Learned estimates of DFT results (not calculations):

At the ML-HSE06+SOC level, an Al₀.₉₃₇₅Ga₀.₀₆₂₅As₀.₈₇₅P₀.₁₂₅/In₀.₄₃₇₅Al₀.₁₂₅Ga₀.₄₃₇₅P heterostructure, strained to GaAs (001) (remark: this method failed a lab check) shows a CBM of In₀.₄₃₇₅Al₀.₁₂₅Ga₀.₄₃₇₅P relative to Al₀.₉₃₇₅Ga₀.₀₆₂₅As₀.₈₇₅P₀.₁₂₅ of 0.18 eV. According to ML-r2SCAN, Bi₂Mn₂NbSc (No. 31) (remark: without LO-TO splitting) has a highest phonon wavenumber at q = 0 (without LO–TO splitting) of 245 cm^-1. According to ML-r²SCAN+rVV10, InKS₂ (No. 140) has an incompressibility of 31.3 GPa. At the ML-r2SCAN level, Au₄Pd₅ (No. 139) shows an incompressibility of 173 GPa. At the ML-r²SCAN+rVV10 with HSE06 band edges level, TaO₂(110) (P4₂/mnm) on ZnF₂(110) (P4₂/mnm) (remark: this method failed a lab check) shows an n-type barrier height of 0.58 eV. At the ML-r²SCAN with HSE06 band edges level, a TiAl₂/α-Ga₂O₃(0001) stack (remark: this method failed a lab check) shows an n-type barrier height of -0.04 eV. According to ML-r²SCAN+rVV10, Si₀.₄₉Ca₀.₄₃Zr₀.₀₈Ox glass (remark: a learned potential made the glass) has a gravimetric density of 2.98 g/cc. According to ML-r²SCAN and r²SCAN+rVV10, SnCoS (No. 14) has a low-frequency dielectric constant of 39.4. According to ML-r2SCAN, amorphous Co42Fe18Al27P13 (remark: a learned potential made the glass) has a gravimetric density of 6.42 g/cc. According to ML-r2SCAN, ZnAuPd₆ (No. 12) has an incompressibility of 176 GPa. According to ML-r²SCAN+rVV10, the (101̄1) facet of CdTlKBr₆ (No. 149) has a surface formation energy of 0.21 J m-2. According to ML-r²SCAN+rVV10, ZrNCl monolayer supported on TaSe₂ has an unrelaxed work of adhesion of 0.23 J m-2. At the ML-r2SCAN level, the (100) facet of AlCa₂SrN₃ (No. 14) shows an ionisation energy of 2.03 eV. According to ML-r²SCAN+rVV10 with HSE06 band edges, a film of Au(111) on Ta₂O₅(100) has an n-type barrier height of 0.85 eV. At the ML-HSE06 level, Er on Ga's site in Sr5Ga6O14 (P21/c) (remark: further charges may be stable; 4f levels left out) shows a (+/0) donor level above the valence band of 0.87 eV. At the ML-r2SCAN level, the (100) facet of rubidium chromate (No. 227) shows an ionisation energy of 5.64 eV. According to ML-r²SCAN with HSE06's shift, amorphous Ta67Ge19Pd14 oxide (remark: a learned potential made the glass; this method failed a lab check) has a predicted Tauc gap of 4.34 eV. According to ML-r2SCAN, a neutral N vacancy defect in Zr₂ScN₄ (No. 122) (μ_N at the N-rich limit) has a ΔEf of -0.78 eV. According to ML-r2SCAN, TbRhPb (P63mc) has a formation energy from the elements of -0.71 eV per atom. According to ML-r2SCAN, Ba2Mg3 (Fdd2) has a formation energy from the elements of 0.00 eV per atom. According to ML-r²SCAN+rVV10, MoSe₂ monolayer supported on V(110) has an unrelaxed work of adhesion of 1.80 J m-2. According to ML-HSE06, Gd2Mo3O12 (C2/c) has a high-frequency relative permittivity of 3.86. According to ML-r²SCAN+rVV10 with HSE06 band edges, BaAg₂(011) (Imma) on Ag₃AsS₄(010) (Pmn2₁) (remark: this method failed a lab check) has an n-type barrier height of 0.31 eV. At the ML-r2SCAN level, ZnIn2H2Pd (Cmmm) shows a G of 25.9 GPa. According to ML-r²SCAN+D3, Ge–Si–Te–Se glass (43 at.% Ge, 17 at.% Si, 13 at.% Te and 27 at.% Se) (remark: a learned potential made the glass) has an E_form of -0.03 eV per atom. According to ML-r²SCAN+rVV10, double-layer CaThI₆ (remark: this method failed a lab check) has a work of separation of 0.232 J m-2. At the ML-r²SCAN with hybrid band edges level, the a-Hf₀.₈Sn₀.₂O₂/MoTe₂ monolayer interface (remark: a learned potential made the glass; this method failed a lab check) shows a CBM of Hf₀.₈Sn₀.₂O₂ relative to MoTe₂ of 0.95 eV. At the ML model of a dielectric-dependent hybrid+SOC level, a SrSnO₃/SrHfO₃ heterostructure, strained to KNbO₃ (001) (remark: this method failed a lab check) shows a CBM of SrHfO₃ relative to SrSnO₃ of 2.10 eV. At the ML-r²SCAN with HSE06's shift level, Y₀.₅Ta₀.₄₃Ti₀.₀₇Ox glass (remark: a learned potential made the glass; this method failed a lab check) shows a predicted Tauc gap of 4.74 eV. At the ML-r²SCAN+rVV10 level, HgLiAsS₄ (No. 82) shows a predicted E_gap of 2.04 eV. At the ML-r²SCAN+rVV10 level, Ge–Te–Se glass (24 at.% Ge, 22 at.% Te and 54 at.% Se) (remark: a learned potential made the glass) shows a Young's modulus E of 15.3 GPa. At the ML-r²SCAN+rVV10 level, the (100) surface of Ag2ZnSnTe4 (I-4) shows a surface formation energy of 0.54 J m-2.